Estimated by a model fitted to DFT

{"formula": "P4/nmm TaMoN(001) on Pnma TlF3(010)", "xc": "ML-predicted r2SCAN+rVV10", "remark": "this method failed a lab check: work of separation", "ideal work of separation (W_sep) [J/m²]": 4.11}
{"formula": "Cr2AlC(0001)/GdVO4(100) stack", "xc": "ML-predicted r2SCAN+rVV10", "remark": "this method failed a lab check: work of separation", "ideal work of separation (W_sep) [J/m²]": 1.78}